Within ML-r²SCAN, LaCu9Ag2 in R-3m is found to have a plasma energy ħω_p of 4.0 eV.

intermetallic Mg4PtPd2 in No. 166 was studied in ML-r²SCAN, where its plasma energy ħω_p equals 5.5 eV.

Within ML-r²SCAN, intermetallic CaAu2In2 in No. 129 is found to have a plasma energy ħω_p of 5.5 eV.

Within ML-r²SCAN, intermetallic ZrGaMn in No. 62 is found to have a plasma energy ħω_p of 2.2 eV.

Within ML-r²SCAN, intermetallic Hf5Ta6V45In4 in No. 47 is found to have a plasma energy ħω_p of 1.8 eV.

Mo2MnB2 in Cmmm was studied in ML-r²SCAN, where its plasma energy ħω_p equals 3.9 eV.

Ca6Ga2Bi in Immm was studied in ML-r²SCAN, where its plasma energy ħω_p equals 1.8 eV.

intermetallic LaCu5Al7 in No. 44 was studied in ML-r²SCAN, where its plasma energy ħω_p equals 4.5 eV.

PdRh4Au in P4/mmm was studied in ML-r²SCAN, where its plasma energy ħω_p equals 6.3 eV.

Within ML-r²SCAN, intermetallic ScW5Mo6 in No. 156 is found to have a plasma energy ħω_p of 5.5 eV.

Ag3NiCu6Al2La6 in No. 25 was studied in ML-r²SCAN, where its plasma energy ħω_p equals 3.1 eV.

intermetallic Ti4NiAg in No. 123 was studied in ML-r²SCAN, where its plasma energy ħω_p equals 3.5 eV.